cubic boron arsenide (110)/orthorhombic cesium lead bromide (010) junction | ML-r2SCAN+rVV10 (remark: this method failed a lab check) | work of separation 0.54 J/m²
KLaNb2O7 (space group Amm2, No. 38) | ML-r2SCAN+rVV10 (remark: without LO-TO splitting) | highest zone-center phonon frequency 903 cm⁻¹
SnMgS3 (10-10) surface (space group P6_3/mmc, No. 194) | ML-r2SCAN+rVV10 | ionization potential 6.21 eV
Tb2MgTiO6 (space group P2_1/c, No. 14), neutral V(O), O-rich | ML-r2SCAN | formation energy 6.75 eV
Au(111) on BaO-ended BaTiO3(001) (cubic perovskite structure) | ML-r2SCAN+rVV10 (remark: this method failed a lab check) | work of separation 0.70 J/m²
glassy SiNbON (20.1 at.% Si, 12.3 at.% Nb, 60.8 at.% O and 6.8 at.% N) | ML-r2SCAN (remark: a learned potential made the glass) | static dielectric constant 8.3
Mg2SiO4 (magnesium orthosilicate) (space group P-3m1, No. 164), Br(O) | ML-HSE06 (remark: further charges may be stable) | transition level above valence band (0/-1) 5.81 eV
HfMnCu3Ni10Pt (space group P-3m1) | ML-r2SCAN | plasma frequency 3.53 eV